crystal & space group & system & functional & remark & result \\
\hline
UNaKF₆ & P-3, trigonal & - & ML-r2SCAN+U & - & average electron effective mass 39 m₀ \\
Im-3m Cr(111) contact to F-43m InSb(110) & - & - & ML-r2SCAN+rVV10 with HSE06 band edges & this method failed a lab check & n-type barrier height -0.21 eV \\
In₃BiTe₄(107) surface & I4/mmm, tetragonal & - & ML-r2SCAN & - & E_vac − EF 4.37 eV \\
Ta₂Tm₂RaO₉ & I4/mmm, tetragonal & - & ML-r2SCAN & - & average electron effective mass 0.67 m₀ \\
MoCrCo2 & P4/mmm & (110) surface & ML-r2SCAN & - & surface energy γ 2.68 J m-2 \\
Pm-3m AuZn(100) contact to P4/nmm SnO(001) & - & - & ML-r2SCAN+rVV10 with HSE06 band edges & this method failed a lab check & n-type barrier height -0.19 eV \\
Mg4Ga8TiSn3N16 & I-4m2 & - & ML-r2SCANh & - & predicted band gap 2.74 eV \\
HfSi₂ (hafnium disilicide) & Fddd, orthorhombic & (103) surface & ML-r2SCAN & - & E_vac − EF 4.21 eV \\
CuCaTe₃S₆ & P2₁, monoclinic & Ni_{Cu} & ML-r2SCAN+rVV10 with HSE06 band edges & further charges may be stable & acceptor ionization energy (−1/0) 0.91 eV \\
Al₆Ca₂S₁₁(110) surface & C2/m, monoclinic & - & ML-r2SCAN & - & IP 6.23 eV \\
BiMgSr₂Sb & Cmc2₁, orthorhombic & Al_{Mg}, defect formation energy minimized over growth conditions & ML-r2SCAN+rVV10 with HSE06 band edges & further charges may be stable & energy of defect formation with the Fermi level at the gap centre 0.34 eV \\
4H-SiC with an a-La₀.₈Er₀.₂O₁.₅ overlayer & - & - & ML-r2SCAN with hybrid band edges & a learned potential made the glass; this method failed a lab check; 4f levels left out & barrier height for electrons going from the semiconductor to the insulator 0.02 eV \\
AgBiO₅S & C2/c, monoclinic & - & ML-r2SCAN & - & average electron effective mass 0.83 m₀ \\
amorphous Ge₀.₁₆Sb₀.₃Se₀.₄₉S₀.₀₅ & - & - & an ML model of a learned potential & - & specific mass 4.88 g/cc \\
P2₁3 RuSi(110) deposited on Fm-3m CaS(100) & - & - & ML-r2SCAN+rVV10 & this method failed a lab check & work of separation W_sep 0.97 J m-2 \\
AuRh₃RuSc₂Zr₃ & R3m, rhombohedral & - & ML-r2SCAN & - & E_f -0.80 eV per atom \\
Al₃YP₂O₁₁ & P6₃cm, hexagonal & Al–Y antisite pair, charge: 0 & ML-r2SCAN & - & swap energy ΔE_swap for two nearby atoms 3.41 eV \\
Pt₃ZrMg₂ & P4/mmm, tetragonal & - & ML-PBEsol with spin–orbit coupling & - & bulk resistivity at room temperature 11.1 micro-ohm cm \\
SnSe (stannous selenide) & Cmc2₁, orthorhombic & V_{Se}[0], Se-rich limit & ML-r2SCAN & - & defect formation enthalpy ΔHf 2.21 eV \\
TaC on CdS(10-10) & - & - & ML-r2SCAN & - & interfacial energy 0.68 J m-2 \\
La8AsSe4S3 & R-3m & - & ML-HSE06 & - & predicted band gap 0.00 eV \\
amorphous Hf₀.₇₉Al₀.₁₅Ta₀.₀₆O₁.₉₆ & - & - & ML-r2SCAN+rVV10 & a learned potential made the glass & modulus of elasticity in tension 150 GPa \\
amorphous Sn₀.₄Ga₀.₃₁In₀.₂₉O₁.₇ & - & - & ML-r2SCAN+rVV10 & a learned potential made the glass & modulus of elasticity in tension 121 GPa \\
AlAs/In0.6875Al0.3125P on InP(110) & - & - & ML-HSE06 with spin–orbit coupling & this method failed a lab check & barrier height for holes going from the first layer to the second layer 0.13 eV \\